# Machine-learning estimates for real and hypothetical materials (not calculations)

Cs2LaF5 (Pnma)
functional: ML-DFT (r2SCAN)
effective mass of electrons: 3 m0

BaSb2Se4 (Cmcm)
functional: ML-r2SCAN+rVV10
effective mass of electrons: 0.19 m0

C6H3N3O2S (P2_1/c)
functional: ML-r2SCAN+rVV10
effective mass of electrons: 6 m0

Cs3Te24PAuI5 (Pbca)
functional: ML-r2SCAN+rVV10
effective mass of electrons: 0.9 m0

KRb4Br5 (Immm)
functional: ML-r2SCAN+rVV10
effective mass of electrons: 0.4 m0

Ca15PdO32 (I4/mmm)
functional: ML-DFT (r2SCAN)
effective mass of electrons: 6 m0

PdCu3Cl8 (P1)
functional: ML-r2SCAN+rVV10
effective mass of electrons: 10 m0

HfY2CaSe6 (C2)
functional: ML-DFT (r2SCAN)
effective mass of electrons: 0.6 m0

HgMgS2 (Pmn2_1)
functional: ML-r2SCAN+rVV10
effective mass of electrons: 0.20 m0

Hf2Y2Na4Rb4Se11 (C2/m)
functional: ML-r2SCAN+rVV10
effective mass of electrons: 0.8 m0

Sn6H16Cl2P2 (P21/c)
functional: ML-r2SCAN+rVV10
effective mass of electrons: 0.7 m0

SrV3O7 (Pnma)
functional: ML-r2SCAN+U
effective mass of electrons: 13 m0

NpO2Br (P2_1/m)
functional: ML-r2SCAN+rVV10
effective mass of electrons: 8 m0

Cr6MgNb3O18 (P1)
functional: ML-DFT (r2SCAN)
effective mass of electrons: 7 m0

Ba2HfF8 (Cmce)
functional: ML-DFT (r2SCAN)
effective mass of electrons: 7 m0

Na3LaLu2Se6 (R-3m)
functional: ML-r2SCAN+rVV10
effective mass of electrons: 0.6 m0

Al2PtMgO6 (P-1)
functional: ML-HSE06 with spin-orbit coupling where it matters
effective mass of electrons: 1.7 m0

Pb2SrCs2O4 (C2/m)
functional: ML-DFT (r2SCAN)
effective mass of electrons: 0.7 m0

InTlP2Se6 (C2)
functional: ML-r2SCAN+rVV10
effective mass of electrons: 0.5 m0

MgHoLi4Sb3 (R3m)
functional: ML-HSE06 with spin-orbit coupling where it matters, over all directions
effective mass of electrons: 0.4 m0

SnPbKCsBr2Cl4 (P-1)
functional: ML-r2SCAN+rVV10
effective mass of electrons: 0.4 m0

ScSm3Rb3CsH16 (C2)
functional: ML-DFT (r2SCAN)
effective mass of electrons: 1.2 m0

Rb4KCs3Si4Te12 (P-1)
functional: ML-r2SCAN+rVV10
effective mass of electrons: 1.5 m0

In2TeS5 (P1)
functional: ML-r2SCAN+rVV10, without spin-orbit coupling, over all directions
effective mass of electrons: 1.1 m0